Approximate values: calculated results with some random noise added.

For C substituting for Ge or Si at the Si/Si0.75Ge0.25(001) interface (0.41×10¹⁴ per cm²) (remark: the alloy is an ordered stand-in), the shift in band alignment of silicon with respect to Si0.75Ge0.25 at the approximate DFT-r2SCAN level of theory is 0.0 eV.
Our approximate DFT-r2SCAN estimate of the change in the band discontinuities (GaAs minus germanium) for GaAs on Ge(110) with Si incorporated on Ge sites at the interface (0.73×10¹⁴ per cm²) is about 0.0 eV.
Property: shift in the band lineup of Ge with respect to Si; system: Sn substituting for Ge or Si at the Ge/Si(001) heterointerface (1.69×10¹⁴ per cm²); approximate DFT-r2SCAN value: about 0.00 eV.
Here the band offset shift (In0.5Al0.5P − In0.5Ga0.5P) for boron incorporated on aluminum, gallium or indium sites at the interface between In0.5Al0.5P and the In0.5Ga0.5P(001) substrate (1.55×10¹⁴ per cm²) is given by approximate DFT-r2SCAN as 0.02 eV.
